These notes report only estimates from a machine-learned model of what the named methods would give, not calculations or measurements. Some random noise has been added.

The table lists the estimated HSE06 total vacancy-dopant binding energy for a vacancy whose nearest neighbours include two In and two Sb in Si (Fd-3m) (remark: all defects neutral) as 5.82 eV.
Estimated HSE06 | the nearest-neighbour configuration of an extra Fe atom between lattice sites and substitutional Be on the Si site in SiGe, ordered as zinc blende (the real alloy is random) | neutral-state binding energy | 1.57 eV
The short answer is that the estimated HSE06 neutral-interstitial binding energy for the complex formed when an extra Ta atom between lattice sites joins the vacancy-dopant cluster P4V in Ge is 2.9 eV.
The entry for an interstitial W atom held at a monovacancy with four Mg substituted in its first shell in silicon (remark: all defects neutral) records the estimated HSE06 incremental interstitial binding energy as 2.26 eV.
As for the AsV cluster in Si after capturing interstitial Zr (remark: all defects neutral), the incremental interstitial binding energy with estimated HSE06 comes out at 3.3 eV.
The pair binding energy obtained with estimated HSE06 for a single Sn atom replacing Si directly beside interstitial Fe in silicon (remark: all defects neutral) is 0.42 eV.
[estimated HSE06] The overall binding energy for the dopant-decorated vacancy S2Sb2V in Si (Fd-3m) (remark: all defects neutral) is 8.6 eV.
Modelling a dopant-vacancy complex of composition P2Zn2V in germanium with estimated HSE06, one finds that the vacancy-dopant cluster binding energy (amount by which the neutral cluster lies below all its isolated neutral parts) is 4.8 eV.
The predicted neutral binding energy (referenced to the two isolated neutral defects, positive if pairing is favoured) for the Ni-on-Ge substitution next to a single Cu atom replacing Ge in Ge, using estimated HSE06, is about 0.10 eV.
For reference, the estimated HSE06 pair binding energy (neutral charge states, negative if unbound) for vanadium at a site normally held by Si and an interstitial Nb atom side by side in Si is 2.1 eV.
When one Au atom in an interstitial position held at a complex of one vacancy and three C on adjoining lattice sites in germanium (remark: all defects neutral) is treated with estimated HSE06, the stepwise interstitial binding energy is 4.6 eV.
If estimated HSE06 is used for Si on a host lattice site with substitutional Se on the Ge site as its nearest neighbour in germanium, the resulting neutral-pair binding energy is 0.0 eV.
